Machine-learning estimates, not calculations

When Sc substituting for Ga next to a Be interstitial in β-Ga2O3 is calculated with ML-estimated DFT-HSE06, the binding energy of the complex for Fermi level in the middle of the gap (positive if bound) is 0.07 eV.
When P substituting for Ga next to a C interstitial in cubic GaAs is calculated with ML-estimated DFT-HSE06, the binding energy of the complex for Fermi level at the valence band maximum (positive if bound) is 0.4 eV.
We ran surrogate DFT-HSE06 on Zr substituting for Hf next to a Na interstitial in o-HfO2 (Pca21, No. 29) and found that its binding energy of the complex for neutral pair from neutral constituents (positive if bound) is 0.41 eV.
When a native C interstitial next to a F interstitial in cubic diamond (C) is calculated with estimated DFT-HSE06, the binding energy of the complex for (C_i–F_i) (q = 0) from C_i (q = +1) + F_i (q = -1) (positive if bound) is 2.85 eV.